- Rh (001) coating on wolframite-structured InTaO4 (010): ML-r²SCAN+rVV10 (remark: this method failed a lab check) ideal work of separation 1.73 J m-2
- CoPt (100) [P4/mmm]/GaAs (110) [F-43m]: ML-r²SCAN+rVV10 (remark: this method failed a lab check) ideal work of separation 2.58 J m-2
- Zr7Pb2C6 [#166]: ML-r²SCAN mean linear CTE at 300 K 7.1 ppm/K
- BaCaF4 [#123]: ML-r²SCAN bulk modulus K 72 GPa
- Na2Zn4Co2Ge3 [#85]: ML-r²SCAN plasma energy ħω_p 2.61 eV
- KCl (100) [Fm-3m]/Si3Ge (112) [P-4m2] [diamond structure (110)] heterojunction: ML-r²SCAN+rVV10 with HSE06 band edges valence band step from the substrate to the film -3.45 eV
- a-Hf0.42In0.33Ga0.22Sn0.03O1.73: ML-r²SCAN+rVV10 (remark: a learned potential made the glass) elastic modulus (E) 124 GPa
- Ar (111) [Fm-3m]/Cs2Se3 (110) [Cmc21] heterojunction: ML-r²SCAN+rVV10 with HSE06 band edges valence band step from the substrate to the film -6.61 eV
- IrIn16Ga15Sb32 [#44]: ML-HSE06 predicted bandgap 0.24 eV
- KNbO3/PbHfO3 heterojunction, coherently strained to (001)-oriented NdScO3: an ML model of a dielectric-dependent hybrid with spin–orbit coupling (remark: this method failed a lab check) conduction band step from the first layer to the second layer 1.07 eV
- YInO3 (yttrium indium oxide) [#167]: ML-r²SCAN shear elastic modulus 58 GPa
- Mg2SnSiP4 [I-4], Sb on Sn's site: ML-r²SCAN with HSE06 band edges (remark: further charges may be stable) (1−/0) CTL above the VBM 2.07 eV
- Rb2KIrH6 [#225]: ML-r²SCAN predicted bandgap 3.39 eV
- Ba (110) coating on spinel-structured MgAl2O4 (001): ML-r²SCAN+rVV10 (remark: this method failed a lab check) ideal work of separation 0.56 J m-2
- Fm-3m Cu(110) on P-3m1 SnS2(0001): ML-r²SCAN+rVV10 with HSE06 band edges (remark: this method failed a lab check) n-type barrier height 0.48 eV
- Yb4Zr3O12 [#1]: ML-r²SCAN (remark: without LO-TO splitting) highest-frequency Γ mode without LO–TO splitting 694 cm-1